- monoclinic K2Pu2Se6Zr [#12]: ML-r2SCAN+rVV10 net magnetization 0.347 T